* NbLaBa2O6 (R-3), O-site F (F(O)), under the most favorable growth conditions for the defect: ML-r²SCAN with HSE06 band edges (remark: further charges may be stable) formation energy at the VBM for charge state +1 -3.29 eV
* BeSb2O6 (P42/mnm): ML-r²SCAN vibrational Helmholtz free energy at 100 K 84.1 meV per atom